Surrogate-model predictions

{"compound": "fluorite-type PtIn2(111) deposited on hexagonal MoSe2(0001)", "method": "ML-r2SCAN+rVV10", "remark": "this method failed a lab check: work of separation", "separation work [J m-2]": 0.49}
{"compound": "Immm Ti3B4(001) on P42/mmc PtS(110)", "method": "ML-r2SCAN+rVV10", "remark": "this method failed a lab check: work of separation", "separation work [J m-2]": 3.81}
{"compound": "tetragonal InBi(001) deposited on cubic Ir(100)", "method": "ML-r2SCAN+rVV10", "separation work [J m-2]": 3.08}
{"compound": "tetragonal Ni2B(101) deposited on trigonal PtSe2(0001)", "method": "ML-r2SCAN+rVV10", "separation work [J m-2]": 1.66}
{"compound": "rhombohedral RbLaO2(0001) deposited on hexagonal TlInS2(0001)", "method": "ML-r2SCAN+rVV10", "separation work [J m-2]": 0.87}
{"compound": "bcc V(100) deposited on cubic NaBr(110)", "method": "ML-r2SCAN+rVV10", "remark": "this method failed a lab check: work of separation", "separation work [J m-2]": 0.57}
{"compound": "cubic Cs2GeF6(110) deposited on hexagonal SrCuAs(10-10)", "method": "ML-r2SCAN+rVV10", "separation work [J m-2]": 0.52}
{"compound": "cubic Co2MnSi(211) deposited on cubic Pd3Sn(111)", "method": "ML-r2SCAN+rVV10", "separation work [J m-2]": 3.37}
{"compound": "fcc Ag(100) deposited on tetragonal CuAl2(101)", "method": "ML-r2SCAN+rVV10", "separation work [J m-2]": 2.21}
{"compound": "rhombohedral Sb2Te3(0001) deposited on trigonal Ag2BaS2(0001)", "method": "ML-r2SCAN+rVV10", "separation work [J m-2]": 0.54}
{"compound": "rhombohedral Ti5Al2C3(0001) deposited on α-B6O(10-11)", "method": "ML-r2SCAN+rVV10", "remark": "this method failed a lab check: work of separation", "separation work [J m-2]": 5.6}
{"compound": "R-3m RbTmS2(0001) on P63/mmc SrIn2P2(0001)", "method": "ML-r2SCAN+rVV10", "separation work [J m-2]": 0.33}
{"compound": "cubic CoSi(100) deposited on cubic CsBr(110)", "method": "ML-r2SCAN+rVV10", "remark": "this method failed a lab check: work of separation", "separation work [J m-2]": 0.46}
{"compound": "Pnma PtSi(100) on P63/mmc SrCuAs(10-10)", "method": "ML-r2SCAN+rVV10", "remark": "this method failed a lab check: work of separation", "separation work [J m-2]": 1.69}
{"compound": "tetragonal V3B2(100) deposited on cubic V3Si(100)", "method": "ML-r2SCAN+rVV10", "separation work [J m-2]": 4.87}
{"compound": "cubic CuI(100) deposited on zinc-blende AlSb(110)", "method": "ML-r2SCAN+rVV10", "separation work [J m-2]": 0.42}